Task: estimate the ML-r2SCAN+rVV10 result for triclinic Hf$_{6}$Sn$_{4}$W$_{3}$MoO$_{32}$ (P1).
Answer: E$_{f}$ -2.8 eV/atom

Task: estimate the ML-r2SCAN result for Zn2Ga3 (P-3m1).
Answer: E$_{f}$ 0.1 eV/atom